Estimates for ideal, clean interfaces

According to ML-estimated r²SCAN+rVV10, the Fe (100)/SrTiO₃ (100) interface (remark: this method failed a lab check: work of separation) has an ideal work of separation (W_sep) of 3.09 J/m2.
At the ML-estimated r²SCAN+rVV10 level, the Sr₂B₂O₅ (001)/CuGaS₂ (110) interface shows an ideal work of separation (W_sep) of 0.95 J/m2.
At the ML-estimated r²SCAN+rVV10 level, the Ru₂B₃ (101̄0)/LaGa₂ (101̄1) interface shows an ideal work of separation (W_sep) of 3 J/m2.
At the ML-estimated r²SCAN+rVV10 level, the TaC (100)/MgSb₂O₆ (001) interface (remark: this method failed a lab check: work of separation) shows an ideal work of separation (W_sep) of 2.84 J/m2.
According to ML-estimated r²SCAN+rVV10, the NbAs (001)/CuInS₂ (110) interface (remark: this method failed a lab check: work of separation) has an ideal work of separation (W_sep) of 2.59 J/m2.
At the ML-estimated r²SCAN+rVV10 level, Pmmn CuTe(001) on F-43m ZnS(111)A (remark: this method failed a lab check: work of separation) shows an ideal work of separation (W_sep) of 0.28 J/m2.
At the ML-estimated r²SCAN+rVV10 level, a Ni (001)/HfSi₂ (111) (C49 type) stack (remark: this method has passed no lab check, and failed one on pairs that react) shows a separation work of 4.72 J/m2.
According to ML-estimated r²SCAN+rVV10, Fm-3m Ir(111) on P-62m Pd2Si(11-21) has an ideal work of separation (W_sep) of 4.3 J/m2.
According to ML-estimated r²SCAN+rVV10, the TaSb₂ (001)/Nb₃Al₂C (110) interface has an ideal work of separation (W_sep) of 3.7 J/m2.
At the ML-estimated r²SCAN+rVV10 level, the InSb (110)/Cu₂GeSe₃ (010) interface shows an ideal work of separation (W_sep) of 0.58 J/m2.
According to ML-estimated r²SCAN+rVV10, the ZrN (100)/BiInO₃ (100) interface (remark: this method failed a lab check: work of separation) has an ideal work of separation (W_sep) of 2.45 J/m2.
At the ML-estimated r²SCAN+rVV10 level, Pm-3n Nb3Pt(110) on R-3m MoB2(01-12) shows an ideal work of separation (W_sep) of 5.34 J/m2.
At the ML-estimated r²SCAN+rVV10 level, R-3m CsICl2(10-11) on P-4m2 CdZnTe2(100) [zincblende (110)] shows an ideal work of separation (W_sep) of 0.51 J/m2.
At the ML-estimated r²SCAN+rVV10 level, the NdPt₂ (110)/Ti₂GaC (0001) interface shows an ideal work of separation (W_sep) of 4.26 J/m2.
At the ML-estimated r²SCAN+rVV10 level, I4/m Ti5Se4(110) on Im-3m Li(111) shows an ideal work of separation (W_sep) of 1.07 J/m2.
According to ML-estimated r²SCAN+rVV10, the LaRh₂ (111)/Pt (100) interface has an ideal work of separation (W_sep) of 3.94 J/m2.